These calculated values have been blurred a little, so none is exact.

At the approximate r2SCAN meta-GGA level, the upper bound on the 3D migration barrier for interstitial silicon diffusion in bulk 2H-MoS$_2$ (net charge 0) is about 2.47 eV.
Q: What is the approximate r2SCAN+rVV10 with HSE06 band edges valence band lineup (bottom layer measured from the top layer) for PtSeS/WSi$_2$N$_4$ bilayer (remark: this method failed a lab check: barrier for holes)? A: about 1.27 eV.
For the migration energy barrier E$_m$ parallel to the (0 0 1) plane for Mg migration by the vacancy mechanism in YOF (R-3m, rhombohedral, on Y's site, paired with a vacancy of Y, charge -4) (remark: 1 of the search's elastic bands or relaxations gave no result, which could hide a lower path; The guest and the vacancy have formal charges of one sign, so they may repel, and be kept together only by the definition), the approximate r2SCAN meta-GGA value is 3.27 eV.
If approximate HSE06 with spin–orbit coupling is used for P for Si in the film (site 8, with 7 Ti and 1 Si as neighbours) at a contact of amorphous Ti0.50Si0.50 on Si, sample 1, the resulting segregation energy relative to the bulk is about -1.68 eV.
Result for the Mn$_3$Ti/a-HfSiO$_4$ interface (remark: a learned potential made the glass; doubtful), approximate r2SCAN with HSE06 band edges level, Schottky barrier height for holes: about 4.77 eV.
When a zirconium–nitrogen defect pair (Zr$_{\mathrm{Al}}$–N$_{\mathrm{O}}$) in sapphire (Al$_2$O$_3$) is treated with approximate PBE0, the (0/+1) thermodynamic transition level above the valence band edge is 2.73 eV.
Question: For a vacancy–silver defect pair (V$_{\mathrm{Zn}}$–Ag$_{\mathrm{Zn}}$) in wurtzite OZn, what is the (-2/-1) thermodynamic transition level above the valence band edge in approximate PBE0? Answer: 1.4 eV.
The value we adopt for the approximate r2SCAN+rVV10 with HSE06 band edges Schottky barrier height for electrons of Rh(111)/KCl(001) is 3.2 eV.
The approximate r2SCAN with HSE06 band edges value of the Schottky barrier height for holes for the V$_3$Si/Si(110) metal-semiconductor junction, with interfacial As (remark: this method failed its lab check) is about 1.04 eV.
